Machine-learning estimates, not calculations

estimated r2SCAN+rVV10 predicts that the hexagonal TiB₂(0001)/tetragonal AgGaSe₂(103) interface (remark: this method failed a lab check: work of separation) has a W_sep of 3.33 J/m².
estimated r2SCAN+rVV10 predicts that the pyrite-type PdSb₂(100)/face-centered cubic Rh(111) interface has a W_sep of 2.53 J/m².
estimated r2SCAN+rVV10 gives the hexagonal WC(101̄0)/cubic BaSnO₃(110) interface (remark: this method failed a lab check: work of separation) a W_sep of 1.9 J/m².
estimated r2SCAN+rVV10 gives R-3m PtCoO2(0001) on I4/mmm Na2HgO2(001) (remark: this method failed a lab check: work of separation) a W_sep of 1.18 J/m².
estimated r2SCAN+rVV10 gives P-3m1 Ba3MgNb2O9(0001) on R-3c InF3(01-12) a W_sep of 0.86 J/m².
estimated r2SCAN+rVV10 gives Cmcm NiB(010) on Fddd RuGa2(111) (remark: this method failed a lab check: work of separation) a W_sep of 2.49 J/m².
estimated r2SCAN+rVV10 predicts that the MgCu2-type YNi₂(100)/tetragonal YSi₂(001) interface has a W_sep of 3.41 J/m².
estimated r2SCAN+rVV10 predicts that V(110) on a W5Si3-type Mo₅Si₃(101) substrate (remark: this method has passed no lab check, and failed one on pairs that react) has a W_sep of 5.16 J/m².
estimated r2SCAN+rVV10 predicts that the hexagonal Y₅Ge₃(101̄0)/orthorhombic WTe₂(001) interface has a W_sep of 1.47 J/m².
estimated r2SCAN+rVV10 predicts that Fd-3m CoAl2O4(111) on Fm-3m K2SiF6(111) has a W_sep of 0.41 J/m².
estimated r2SCAN+rVV10 gives Im-3m V(111) on Fd-3m C(111) (remark: this method failed a lab check: work of separation) a W_sep of 6.3 J/m².
estimated r2SCAN+rVV10 gives the orthorhombic ScGe₂(010)/hexagonal Mg(101̄0) interface a W_sep of 1.87 J/m².